Machine-learning estimates, not calculations

surrogate HSE06 run on monoclinic HfO2, N interstitial with Ca at a site normally held by Hf as its nearest neighbour finished: fixed-charge binding energy (q = +3) = 1.04 eV
ML-estimated r2SCAN run on SiC, Mo in interstitial configuration carrying total charge +2, 4H finished: hopping barrier for long-range diffusion = 2.98 eV